ML estimates for possibly hypothetical materials (not first-principles results)

Calculations on zircon-type HfSiO4(110) grown on trigonal SnS2(0001) with ML-r2SCAN+rVV10 (remark: this method failed a lab check) yield a work of separation W_sep of 0.25 J m⁻².

With ML-r2SCAN+rVV10, we obtain for orthorhombic NiSi(111) grown on columbite-type MgNb2O6(100) (remark: this method failed a lab check) a work of separation W_sep of 1.47 J m⁻².

Calculations on face-centered cubic Rh(111) grown on monoclinic Al2O3(100) with ML-r2SCAN+rVV10 (remark: this method failed a lab check) yield a work of separation W_sep of 0.92 J m⁻².

With ML-r2SCAN+rVV10, we obtain for B1 NaI(100) grown on cubic SnTe(100) (remark: this method failed a lab check) a work of separation W_sep of 0.32 J m⁻².